A fitted model's guesses for known or invented materials (not first-principles results)

RbFeS2 (031) surface (No. 71), from the bulk band edges
functional: ML-r2SCAN+rVV10
E_vac − E_VBM: 4.95 eV

BaLaPdTaO6 (No. 7)
functional: ML-r2SCAN+U and HSE06
optical permittivity ε_opt: 5.00

SrZr0.75Sn0.25O3/BaZrO3 on PbHfO3(001)
functional: an ML model of a dielectric-dependent hybrid with spin–orbit coupling
remark: this method failed a lab check
conduction-band offset (BaZrO3 minus SrZr0.75Sn0.25O3): -0.83 eV

BeMo2Ag (No. 216)
functional: ML-r²SCAN
plasma frequency: 5.00 eV